A fitted model's guesses (not first-principles results)

With ML-r²SCAN, we obtain for glassy Ta0.63Si0.24Hf0.13O2.315 (remark: a learned potential made the glass) an ε_s of 13. Calculations on glassy Ta0.24As0.18Se0.58 with ML-r²SCAN (remark: a learned potential made the glass) yield an ε_s of 15. Calculations on glassy AlWOxNy (Al:W = 62:38, O:N = 76:24) with ML-r²SCAN (remark: a learned potential made the glass) yield an ε_s of 11. With ML-r²SCAN, we obtain for glassy Si0.43Sn0.42Ge0.15O2 (remark: a learned potential made the glass) an ε_s of 8. With ML-r²SCAN, we obtain for glassy In0.53Zn0.39W0.08O1.425 (remark: a learned potential made the glass) an ε_s of 16. Calculations on glassy Hf0.67Sn0.33O2 with ML-r²SCAN (remark: a learned potential made the glass) yield an ε_s of 17. With ML-r²SCAN, we obtain for glassy La0.7Al0.26Nb0.04O1.54 (remark: a learned potential made the glass) an ε_s of 22. Calculations on glassy Si0.59Ga0.41O1.795 with ML-r²SCAN (remark: a learned potential made the glass) yield an ε_s of 5.9.